Wherever a method is named below, the value is a machine-learned estimate of what it would give, not a calculation or measurement. Some random noise has been added.

In the case of the P_Si substitutional defect at the interface of Si(001) with an overlayer of NbGe2 (remark: an idealized interface), the solute segregation energy (energy with the dopant at its preferred interface site less that with it in the semiconductor) from surrogate r2SCAN is about -0.6 eV.
Result for Sb occupying one Si site at the plane of contact between Tl (hcp) and Si(001) (remark: an idealized interface), surrogate r2SCAN level, best-site segregation energy: -1.2 eV.
The surrogate r2SCAN data give the segregation energy per atom (most stable interface position minus a position inside the semiconductor) for one Ta atom in an interstitial position at the junction of VGe2 (CrSi2 type) and Si(110) (remark: an idealized interface) as about -3.0 eV.
For reference, the surrogate r2SCAN segregation energy (negative when the best interface site is more stable than a site inside the semiconductor) for Bi substituting for Ge sitting between the HfSn (relaxed from COD 2310242) film and the Ge(001) surface (remark: an idealized interface) is -1.14 eV.
What does surrogate r2SCAN give for the energy of segregation (dopant at the optimal interface site minus dopant in the semiconductor) of a substitutional Se atom at the buried interface of TiAl2-covered Si(110) (remark: an idealized interface)? -2.3 eV.
At the surrogate r2SCAN level, the segregation energy (negative when the best interface site is more stable than a site inside the semiconductor) for one Ni atom in an interstitial position at the junction of WN and Si(110) (remark: an idealized interface) is -0.84 eV.
This section concerns the Na interstitial placed at the Rh2Ge-on-Si(001) interface (remark: an idealized interface), whose solute segregation energy (energy with the dopant at its preferred interface site less that with it in the semiconductor) in surrogate r2SCAN is -2.2 eV.
